# Output of a DFT surrogate for known or invented materials (not calculations)

When the (21-31) surface plane of Ag2ScZn3 (P6/mmm, #191) is calculated with ML-r2SCAN meta-GGA, the surface formation energy is 1.27 J/m^2.

When the (111) surface plane of MnZr3 (Fm-3m, #225) is calculated with ML-r2SCAN meta-GGA, the surface formation energy is 1.72 J/m^2.